Calculated results with some random noise added

| Formula | Space group | Case | Method | Remark | Result |
|---|---|---|---|---|---|
| polar orthorhombic HfO2 | - | complex of Sr at a Hf site and Ta at a Hf site | approximate HSE06 | - | energy released by the reaction Sr_Hf(-2) + Ta_Hf(0) → Sr_Hf–Ta_Hf(-2) 0.76 eV |
| GaN | P63mc | H(i) in charge state +1, wurtzite | approximate r2SCAN | - | hopping barrier for long-range diffusion (within the (0 0 1) plane) 1.1 eV |
| 4H-SiC | P63mc | O on C's site next to Ti on Si's site | approximate HSE06 | - | ε(+1/0) − E_V 2.28 eV |
| diamond cubic Si | - | As_Si-Sb_Si complex | approximate HSE06 | - | thermodynamic +2/+1 level above the valence band 1.1 eV |
| α-Al2O3 | - | La_Al substitutional defect adjacent to the Ca-on-Al substitution | approximate HSE06 | the host may rearrange around Ca_Al–La_Al(+1) | energy of the +1/0 transition above the valence band top 0.18 eV |
| monoclinic ZrO2 | - | germanium at a zirconium site next to a scandium atom occupying a zirconium site | approximate HSE06 | - | E_B (neutral) 0.97 eV |
| wurtzite AlN | - | Sc on Al's site next to a vacancy of N | approximate HSE06 | - | transition level above valence band (+2/+1) 1.42 eV |
| Hf0.5Zr0.5O2 in hafnia's polar orthorhombic form, with Hf and Zr in alternate (001) planes | - | La substituting for Zr in the first coordination shell of Al substituting for Hf | approximate HSE06 | Al_Hf–La_Zr(0) can rearrange into a lower defect; the host may rearrange around Al_Hf–La_Zr(0); Al_Hf–La_Zr can rearrange into a lower defect | neutral complex dissociation energy 1.49 eV |